Estimated by a model fitted to DFT

monoclinic HfO2 (space group P21/c), Ti on Hf's site next to interstitial Hf
functional: ML-estimated HSE06
binding energy (positive if they attract) (between neutral defects): 2.66 eV